Surrogate-model predictions for materials that may not exist (not calculations).

| crystal | space group | theory | remark | predicted band gap [eV] |
|---|---|---|---|---|
| AlCu2EuSr2O7 | #46 | ML-HSE06 | - | 2.50 |
| Sc3Y2DyO9 | #185 | ML-HSE06 | 4f levels left out | 4.86 |